# ML estimates for possibly hypothetical materials (not first-principles results)

Crystal  Space group  System  Theory  Formation energy of a pair of neighbouring anti-site defects [eV]
Y5Sn2Bi  I4/mcm  one bismuth and one tin atom with their lattice sites swapped, charge: 0  ML-DFT (r2SCAN)  0.39